Surrogate-model predictions

Ni(111) on N-ended Ta2N(0001) (ε-Fe2N structure) by ML-r2SCAN+rVV10 (remark: this method has passed no lab check, and failed one on pairs that react) => interface separation energy 3.09 J/m2